| crystal | space group | case | method | remark | E_form at the VBM (q = 0) [eV] |
|---|---|---|---|---|---|
| RbCsAs2S4 | C2 | Ba_Cs center, in the growth that favours it most | ML-r2SCAN+rVV10 with HSE06 band edges | further charges may be stable | 1.41 |
| ordered Hf0.5Ti0.5O2 | I41/a | Al_Hf center, in the growth that favours it most | ML-r2SCAN with HSE06 band edges | further charges may be stable | 2.61 |
| Cu6PbWS8 | F-43m | Tl on Pb's site, in the growth that favours it most | ML-r2SCAN with HSE06 band edges | further charges may be stable | 0.53 |
| CaSe | Fm-3m | F_Se center, in the growth that favours it most | ML-r2SCAN+rVV10 with HSE06 band edges | further charges may be stable | 1.43 |
| GaSr2SiP | P21/m | Y_Sr center, in the growth that favours it most | ML-r2SCAN+rVV10 with HSE06 band edges | further charges may be stable | 0.81 |
| MgSiO3 | R-3 | H_i center, in the growth that favours it most | ML-r2SCAN with HSE06 band edges | further charges may be stable | 4.46 |
| WYNd3O9 | Pc | O_i center, in the growth that favours it most | ML-r2SCAN with HSE06 band edges | further charges may be stable | 1.97 |
| Ca2PO3N | Pnma | N_i center, in the growth that favours it most | ML-r2SCAN with HSE06 band edges | further charges may be stable | 4.27 |
| Cr2O3 | Pbcn | F_O center, in the growth that favours it most | ML-r2SCAN with HSE06 band edges | further charges may be stable | 1.62 |
| Mg2TeSe | I-42d | Hf on Se's site, in the growth that favours it most | ML-r2SCAN+rVV10 with HSE06 band edges | further charges may be stable | 3.49 |
| GaCu3B2O6 | C2 | Ga_Cu center, in the growth that favours it most | ML-r2SCAN with HSE06 band edges | further charges may be stable | 2.96 |
| GaIn3Sb4 | P-43m | Sb vacancy, in the growth that favours it most | ML-r2SCAN+rVV10 with HSE06 band edges | further charges may be stable | 2.39 |
| ScSbSe3 | P21/m | Mg_Sc center, in the growth that favours it most | ML-r2SCAN+rVV10 with HSE06 band edges | further charges may be stable | 0.22 |
| GeTiO4 | P-1 | O_i center, in the growth that favours it most | ML-r2SCAN with HSE06 band edges | further charges may be stable | 3.24 |
| HfS2 | P63/mmc | Au on S's site, in the growth that favours it most | ML-r2SCAN+rVV10 with HSE06 band edges | further charges may be stable | 1.89 |
| Zn2SrAs2 | P-3m1 | Co_Zn center, in the growth that favours it most | ML-r2SCAN with HSE06 band edges | further charges may be stable | 0.39 |
| AgNa3O2 | Ibam | F_O center, in the growth that favours it most | ML-r2SCAN with HSE06 band edges | further charges may be stable | 2.28 |
| SnTe2O6 | P21/c | C_Te center, in the growth that favours it most | ML-r2SCAN with HSE06 band edges | further charges may be stable | 3.61 |
| olivine-type Mg2SiSe4 | - | Si_Se center, in the growth that favours it most | ML-r2SCAN with HSE06 band edges | further charges may be stable | 3.38 |
| AlInO3 | R-3 | O_i center, in the growth that favours it most | ML-r2SCAN with HSE06 band edges | further charges may be stable | 3.37 |
| BaSrC2O6 | P-1 | Sr_Ba center, in the growth that favours it most | ML-r2SCAN with HSE06 band edges | further charges may be stable | -0.02 |
| Sb4Ti3O12 | C2/c | V_Ti center, in the growth that favours it most | ML-r2SCAN with HSE06 band edges | further charges may be stable | 4.77 |
| ZnCu2GeTe3S | Cm | La_Zn center, in the growth that favours it most | ML-r2SCAN+rVV10 with HSE06 band edges | further charges may be stable | 2.46 |
| V2Sr2O7 | C2/m | antisite vanadium on the Sr sublattice, in the growth that favours it most | ML-r2SCAN with HSE06 band edges | further charges may be stable | 1.77 |